Tl$_{7}$AlP$_{8}$ (F$\bar{4}$3m, No. 216), neutral vacant Al site, Al-rich; ML-r2SCAN+rVV10; formation energy E$_{f}$ 3.64 eV